Predictions of a model fitted to DFT for real and hypothetical materials (not first-principles results):

Task: estimate the ML-r²SCAN+rVV10 with HSE06 band edges result for Fm-3m InTe(111) on R-3m NaHF2(01-12) (remark: this method failed a lab check).
Answer: electron injection barrier 3.26 eV

Task: estimate the ML-r²SCAN+rVV10 with HSE06 band edges result for ScNi2 (100) on Lu2Si2O7 (110) (remark: this method failed a lab check).
Answer: electron injection barrier 1.70 eV

Task: estimate the ML-r²SCAN+rVV10 with HSE06 band edges result for SrSn2As2 (0001) on CuInSe2 (110), coincidence cell 2 (remark: this method failed a lab check).
Answer: electron injection barrier -0.10 eV

Q: What does ML-r²SCAN+rVV10 with HSE06 band edges give for RuO2 (110) on cubic ZnS (110), coincidence cell 3 (remark: this method failed a lab check)?
A: The electron injection barrier is 2.20 eV.

Task: estimate the ML-r²SCAN+rVV10 with HSE06 band edges result for TaAs (103) on Ca3WO6 (10-1) (remark: this method failed a lab check).
Answer: electron injection barrier 0.67 eV

Q: What does ML-r²SCAN+rVV10 with HSE06 band edges give for Fm-3m Cu(100) on C2/m As2Te3(100) (remark: this method failed a lab check)?
A: The electron injection barrier is 0.17 eV.

Task: estimate the ML-r²SCAN+rVV10 with HSE06 band edges result for TaB2 (10-11) on LiH (100), coincidence cell 2 (remark: this method failed a lab check).
Answer: electron injection barrier 1.32 eV

Task: estimate the ML-r²SCAN+rVV10 with HSE06 band edges result for PtAl (100) on SrMg2Sb2 (0001) (remark: this method failed a lab check).
Answer: electron injection barrier 0.75 eV

Q: What does ML-r²SCAN+rVV10 with HSE06 band edges give for Na (100) on Sr3Sn2O7 (100) (remark: this method failed a lab check)?
A: The electron injection barrier is 0.18 eV.

Task: estimate the ML-r²SCAN+rVV10 with HSE06 band edges result for MgB2 (10-11) on HfS2 (0001) (remark: this method failed a lab check).
Answer: electron injection barrier 0.23 eV

Task: estimate the ML-r²SCAN+rVV10 with HSE06 band edges result for Ni2Si (100) on SrS (100) (remark: this method failed a lab check).
Answer: electron injection barrier 1.13 eV

Task: estimate the ML-r²SCAN+rVV10 with HSE06 band edges result for Cu (111) on LiO (0001) (remark: this method failed a lab check).
Answer: electron injection barrier 3.46 eV

Q: What does ML-r²SCAN+rVV10 with HSE06 band edges give for AuZn (110) on Ba2HfS4 (001) (remark: this method failed a lab check)?
A: The electron injection barrier is -0.32 eV.

Q: What does ML-r²SCAN+rVV10 with HSE06 band edges give for Cmcm CaAg(111) on P42/mnm MgSb2O6(001) (remark: this method failed a lab check)?
A: The electron injection barrier is 0.11 eV.

Task: estimate the ML-r²SCAN+rVV10 with HSE06 band edges result for P-3m1 Sc2C(10-10) on P4mm BaTiO3(100), fit 4 (remark: this method failed a lab check).
Answer: electron injection barrier 0.06 eV

Task: estimate the ML-r²SCAN+rVV10 with HSE06 band edges result for Ho (10-10) on Nb2Se9 (001) (remark: this method failed a lab check; 4f levels left out).
Answer: electron injection barrier 0.44 eV

Task: estimate the ML-r²SCAN+rVV10 with HSE06 band edges result for TiSe2 (0001) on LiZnP (110) (remark: this method failed a lab check).
Answer: electron injection barrier 1.65 eV

Task: estimate the ML-r²SCAN+rVV10 with HSE06 band edges result for Fm-3m PrH2(110) on P63/mmc MoS2(0001) (remark: this method failed a lab check; 4f levels left out).
Answer: electron injection barrier 0.40 eV

Task: estimate the ML-r²SCAN+rVV10 with HSE06 band edges result for ThP (100) on Si3Ge (210) [diamond structure (310)] (remark: this method failed a lab check).
Answer: electron injection barrier 0.50 eV

Q: What does ML-r²SCAN+rVV10 with HSE06 band edges give for I4/mcm Zr2Ni(110) on P312 SrGeTeO6(11-20) (remark: this method failed a lab check)?
A: The electron injection barrier is 0.70 eV.

Task: estimate the ML-r²SCAN+rVV10 with HSE06 band edges result for Pm-3m ScAl3(100) on Cmce BaSiN2(010) (remark: this method failed a lab check).
Answer: electron injection barrier 3.49 eV

Task: estimate the ML-r²SCAN+rVV10 with HSE06 band edges result for Fe (110) on Co3O4 (110) (remark: this method failed a lab check).
Answer: electron injection barrier 1.35 eV

Q: What does ML-r²SCAN+rVV10 with HSE06 band edges give for Ta (110) on RbNdS2 (0001) (remark: this method failed a lab check; 4f levels left out)?
A: The electron injection barrier is 2.86 eV.

Task: estimate the ML-r²SCAN+rVV10 with HSE06 band edges result for Ir (100) on AlSb (110) (remark: this method failed a lab check).
Answer: electron injection barrier 0.92 eV